Wherever a method is named below, the value is a machine-learned estimate of what it would give, not a calculation or measurement. Some random noise has been added.

System: a pair of adjacent defects in Si comprising Mo on the Si sublattice and the Ta_i defect; functional: ML-predicted HSE06; defect-pair binding energy (all species neutral, positive for attraction): 2.5 eV.
Property: interfacial work of separation (both surfaces relaxed, impurity retained by the one that binds it more strongly); system: Pt(111) deposited over 9.5 atoms/nm² of Cl on β-gallia-type Ga2O3(100) (remark: not checked against measurements); ML-predicted r2SCAN value: 0.09 J/m².
Within ML-predicted HSE06, the binding energy (energy released when two neutral defects form a neutral pair) for a single Mg atom replacing Si as a nearest neighbour of substitutional Cu on the Ge site in SiGe, ordered as zinc blende (the real alloy is random) comes to 1.5 eV.
Applied to the 1NN complex of Se on the O sublattice with substitutional Cl on the O site in Y2O3 (Ia-3), ML-predicted HSE06 gives the pairing energy (isolated neutral defects minus neutral pair, positive if bound) as about -0.2 eV.
The ML-predicted r2SCAN+rVV10 value of the relaxed work of separation (cost per unit area of detaching the film, with the impurity on the more favourable face) for Au(001) on YF3(111) (β-YF3 structure) with 11.8 atoms of Cr per square nanometre trapped beneath the film (remark: this method failed a lab check: a work of adhesion's change between two substrates) is about 1.12 J/m².
For substitutional La on the Ge site immediately neighbouring the Ga-on-Si substitution in SiGe (F-43m) (remark: all defects neutral), the ML-predicted HSE06 pairwise binding energy is about 0.9 eV.
The relaxed film-substrate work of separation obtained with ML-predicted r2SCAN for Ru(0001) in contact with B-ended VB2(0001) (aluminium diboride structure) across an interface containing 1.9e14 atoms/cm² of H (remark: not checked against measurements) is 3.38 J/m².
The interfacial segregation energy (energy at the preferred interface site, taking the semiconductor interior as zero) that ML-predicted r2SCAN assigns to one Ag atom in an interstitial position where Os meets Si(111) (remark: an idealized interface) is -2.0 eV.
Using ML-predicted r2SCAN+rVV10, we find that the work of separation (relaxed separated slabs minus the joined interface, per unit area, with the impurity on its preferred side) for Fe(110) deposited over 8.0e14 S atoms per square centimetre on Sn-ended 211 MAX-type Zr2SnC(0001) (remark: this method has passed no lab check, and failed one on pairs that react) is 0.5 J/m².
The ML-predicted r2SCAN number for the interface segregation energy (lowest-energy interface site minus semiconductor bulk site) of the Bi_Si substitutional defect at the interface that SiGe(110) forms with Er2Pt (remark: an idealized interface) is about -1.6 eV.
This section concerns the Sr_Ge substitutional defect and one Au atom in place of a host Si atom side by side in SiGe (F-43m) (remark: all defects neutral), whose pairwise binding energy in ML-predicted HSE06 is 1.7 eV.
For the neutral binding energy (referenced to the two isolated neutral defects, positive if pairing is favoured) of Ru at an interstitial site directly beside Ni at a site normally held by Si in Si, ML-predicted HSE06 yields 2.2 eV.
For the N_i defect held at the In4V complex in Ge, the sequential binding energy (energy with which the preformed neutral cluster holds one further neutral interstitial) expected from ML-predicted HSE06 is about 3.3 eV.
For the pair binding energy of Cu at an interstitial site immediately neighbouring interstitial Zr in silicon (remark: all defects neutral), ML-predicted HSE06 yields 0.6 eV.
Entry for Hf at an interstitial site at the interface between Ca and Ge(001) (remark: an idealized interface): ML-predicted r2SCAN segregation energy per atom (most stable interface position minus a position inside the semiconductor) = -1.6 eV.
In ML-predicted r2SCAN, the bulk-to-interface transfer energy (dopant energy at the best interface site minus that in the semiconductor) associated with interstitial Ni placed at the ScGe (CrB type)-on-Si(001) interface (remark: an idealized interface) is -1.5 eV.
ML-predicted HSE06 predicts the pair binding energy for P occupying one O site paired with one Pt atom in an interstitial position at nearest-neighbour distance in anatase TiO2 (remark: all defects neutral) to be 2.9 eV.
The ML-predicted HSE06 functional places the neutral complex binding energy for a defect pair in monolayer WS2 with the W monovacancy next to one Na atom in place of a host W atom at about 1.0 eV.
